Task: estimate the ML model of a dielectric-dependent hybrid + spin-orbit coupling result for the BaSnO3/LaAlxLu1−xO3 (x = 0.75) heterojunction on a (001) PbZr0.5Hf0.5O3 substrate (remark: this method failed a lab check).
Answer: valence band offset Ev(BaSnO3) − Ev(LaAl0.75Lu0.25O3) -0.78 eV

Task: estimate the ML-HSE06 result for Cu(PF6)2 [P21212, no. 18].
Answer: optical dielectric constant 1.92

Task: estimate the ML-r²SCAN result for amorphous Au47Y5B48 (at.%) (remark: a learned potential made the glass).
Answer: ΔE_form -0.01 eV/atom

Task: estimate the ML-HSE06 result for Ba6N3HBr2 [P-3m1, no. 164].
Answer: optical dielectric constant 4.88

Q: What does ML-r²SCAN with HSE06 band edges give for a vacancy on the As sublattice in Li4CaAs2 [R-3m, no. 166] (at the defect's most favorable μ limit) (remark: further charges may be stable)?
A: The defect formation energy at mid-gap is 0.49 eV.

Q: What does ML-HSE06 give for ordered TlBr0.8Cl0.2 [I4/mmm, no. 139]?
A: The predicted VBM–CBM gap is 2.66 eV.

Task: estimate the ML model of a dielectric-dependent hybrid + spin-orbit coupling result for the La0.5Bi0.5Sc0.5In0.5O3/SrGeO3 heterojunction on a (001) KNbO3 substrate (remark: this method failed a lab check).
Answer: valence band offset Ev(La0.5Bi0.5Sc0.5In0.5O3) − Ev(SrGeO3) 0.72 eV

Q: What does ML-r²SCAN+rVV10 give for Na2Sn2O3 [I213, no. 199]?
A: The valence-band hole effective mass is 0.35 m0.

Q: What does ML-r²SCAN give for the (1 0 4) molybdenum digermanide surface [I4/mmm, no. 139]?
A: The specific surface energy is 1.74 J/m^2.

Q: What does ML-r²SCAN+rVV10 with HSE06 band edges give for monolayer GaTe on Sn(100) (remark: this method failed a lab check)?
A: The electron injection barrier is 0.64 eV.

Task: estimate the ML-r²SCAN result for K6TiSi2SeS2O6 [P23] (at 300 K).
Answer: phonon thermal conductivity of the isotopically pure crystal 0.58 W/(m K)

Task: estimate the ML-r²SCAN+rVV10 result for WMo3Se2S6 [P-6m2, no. 187].
Answer: electron band mass 0.64 m0